Values estimated by a neural network

When Zn0.59In0.41O1.205 glass is calculated with ML-r2SCAN+rVV10 (remark: a learned potential made the glass), the Young's modulus (Y) is 99 GPa. When Al2FePt2CrTi2 (P-4m2, #115) is calculated with ML-r2SCAN meta-GGA, the ħω_p is 2.35 eV.